Surrogate-model predictions

- monoclinic HfO2, Al-on-Hf substitution directly beside the Si-on-O substitution: estimated HSE06 (remark: shallow levels aren't counted) transition level above valence band (-1/-2) 3.81 eV
- Al2O3, +1 state of vacancy-assisted P on O sites (with V_O), corundum: ML-estimated r2SCAN long-range migration barrier 2.8 eV
- germanium, Sr_Ge-Te_Ge pair: surrogate HSE06 fixed-charge binding energy for Sr_Ge(-1) + Te_Ge(+2) → Sr_Ge–Te_Ge(+1) 1.26 eV
- Ga2O3 in C2/m, interstitial tungsten diffusion, β-phase, charge +1: ML-r2SCAN long-range migration barrier 0.83 eV
- hexagonal La2O3 in P-3m1, nearest-neighbor pair of a tungsten atom occupying a lanthanum site and substitutional phosphorus on the oxygen sublattice: ML-predicted HSE06 (remark: shallow levels aren't counted) ε(+2/+1) referenced to the valence band edge 2.95 eV
- beta-Si3N4, nearest-neighbor pair of an O_i interstitial and substitutional In on the Si sublattice: surrogate HSE06 complex binding energy, In_Si(-1) + O_i(0) → In_Si–O_i(-1) 0.24 eV
- wurtzite GaN, interstitial Li next to interstitial N: ML-HSE06 binding energy, neutral complex from neutral partners 2 eV
- 2H-MoS2, missing sulfur atom beside substitutional niobium on the molybdenum sublattice: estimated HSE06 stabilization energy of the pair in Nb_Mo(-1) + v_S(-1) → Nb_Mo–v_S(-2) -0.51 eV
- wurtzite AlN, complex of La on the Al sublattice and As substituting for N at nearest-neighbour separation: ML-estimated HSE06 (remark: shallow levels aren't counted) ε(+3/+2) above the valence band maximum 0.69 eV
- monoclinic ZrO2, substitutional La on the Zr site paired with the In_Zr substitutional defect at nearest-neighbour distance: estimated HSE06 binding energy of the complex formed via In_Zr(+1) + La_Zr(0) → In_Zr–La_Zr(+1) 1.27 eV
- rhombohedral perovskite LaAlO3, complex of one Na atom in place of a host Al atom and one Fe atom in place of a host Al atom at nearest-neighbour separation: ML-HSE06 binding energy of the 0 complex 0.54 eV
- SiC, Mg interstitial carrying total charge 0, 4H: surrogate r2SCAN kinetic barrier to long-range diffusion 1.96 eV
- Cu2O in Pn-3m, manganese migration by the interstitial mechanism, cuprite, charge +2: ML-estimated r2SCAN migration barrier 0.44 eV
- rutile GeO2, nearest-neighbour configuration of interstitial H and Ni at an interstitial site: ML-predicted HSE06 (remark: shallow levels aren't counted) transition level above valence band (+3/+2) 1.52 eV
- Hf0.5Zr0.5O2 in hafnia's polar orthorhombic form, with Hf and Zr in alternate (001) planes, nearest-neighbor pair of Y in place of one Hf atom and substitutional Lu on the Hf sublattice: estimated HSE06 pair binding energy at total charge +2 0.74 eV
- zinc-blende GaP in F-43m, Li_Ga-Mg_Ga complex: ML-HSE06 complex binding energy with E_F at mid-gap -0.71 eV
- diamond cubic Si in Fd-3m, complex of Pd occupying one Si site and a single Au atom replacing Si at nearest-neighbour separation: estimated HSE06 binding energy (positive if they attract) (Au_Si(0) + Pd_Si(+1) → Au_Si–Pd_Si(+1)) 1.48 eV
- anatase TiO2, As-on-O substitution in the first coordination shell of the Ti monovacancy: surrogate HSE06 binding energy associated with As_O(+3) + v_Ti(-4) → As_O–v_Ti(-1) 3.3 eV
- SiGe, diffusing Ta interstitials carrying total charge +2, ordered zinc-blende: ML-predicted r2SCAN migration energy 2.12 eV
- BN in P63/mmc, Cu migration by the interstitial mechanism, hexagonal, charge -1: ML-r2SCAN migration barrier 0.16 eV
- BAs, O interstitial [-2], zinc-blende: surrogate HSE06 migration barrier 1.79 eV
- tetragonal SrTiO3 in I4/mcm, As on the Ti site next to substitutional Cu on the Ti sublattice: ML-HSE06 (remark: shallow levels aren't counted) position of the +2/+1 level above the VBM 0.37 eV
- α-quartz SiO2, Na replacing a Si atom next to P on the Si site: ML-predicted HSE06 reaction energy gain for Na_Si(-1) + P_Si(+1) → Na_Si–P_Si(0) 2.07 eV
- MgO in Fm-3m, Zr_Mg-F_i complex: surrogate HSE06 fixed-charge binding energy for Zr_Mg(+1) + F_i(-1) → Zr_Mg–F_i(0) 0.83 eV
- B4 ZnO, Be on the Zn site paired with a Ga atom occupying a Zn site: estimated HSE06 neutral binding energy -0.01 eV
- wurtzite BeO in P63mc, B_Be-In_Be pair: estimated HSE06 binding energy, neutral complex from neutral partners 2.83 eV
- zinc-blende AlAs, complex of a Mg_Al substitution and Ti on the Al site: surrogate HSE06 (remark: shallow levels aren't counted) CBM-referenced depth of ε(0/-1) 0.72 eV
- tungstenite (WS2) in P63/mmc, Al_W-Se_S complex: ML-HSE06 (remark: shallow levels aren't counted) ε(-2/-3) − E_V 1.02 eV
- zinc-blende GaAs in F-43m, N at an As site paired with an extra, interstitial Co atom: surrogate HSE06 (remark: shallow levels aren't counted) (+1/-1) level measured from the valence band maximum 1.31 eV
- ZrSiO4 in I41/amd, P-on-Si substitution and C substituting for Si side by side: ML-HSE06 (remark: shallow levels aren't counted) E_C − ε(-1/-3) 0.36 eV
- bixbyite Y2O3, Cl_O-O_i pair: estimated HSE06 energy lowering upon pairing, Cl_O(0) + O_i(-2) → Cl_O–O_i(-2) 0.56 eV
- InP, S(P) diffusing via V(P) [-2], zinc-blende: estimated r2SCAN diffusion barrier 2.37 eV